ML estimates for materials that may not exist (not first-principles results):

When CoSr3P2C3N (space group P21/c) is calculated with ML-r2SCAN+rVV10, the bulk elastic modulus is 70 GPa.
We ran ML-r2SCAN on La8Ga2Bi (space group C2/m) and found that its bulk elastic modulus is 36.5 GPa.
When BaLiPO4 (space group P31c) is calculated with ML-r2SCAN, the bulk elastic modulus is 67 GPa.
When WBa2O4 (space group Cmce) is calculated with ML-r2SCAN+U+rVV10, the bulk elastic modulus is 126 GPa.
When LaZn4Sr8Ba4AsS16 (space group I4/m) is calculated with ML-r2SCAN+rVV10, the bulk elastic modulus is 53 GPa.
We ran ML-r2SCAN on TbCd (space group Pm-3m) and found that its bulk elastic modulus is 61 GPa.
We ran ML-r2SCAN on Zn12Te3Pd4PtAu4 (space group Imm2) and found that its bulk elastic modulus is 101 GPa.
We ran ML-r2SCAN+rVV10 on CuAsSe2 (space group Pnma) and found that its bulk elastic modulus is 47.4 GPa.
We ran ML-r2SCAN on Rh5Ti4Sc (space group P4/mmm) and found that its bulk elastic modulus is 183 GPa.
We ran ML-r2SCAN+rVV10 on GaZn6RhSb8 (space group P1) and found that its bulk elastic modulus is 63 GPa.
We ran ML-r2SCAN on Pd14Co2Se7 (space group P-43m) and found that its bulk elastic modulus is 123 GPa.
When FeGaNi2Si (space group P3m1) is calculated with ML-r2SCAN, the bulk elastic modulus is 170 GPa.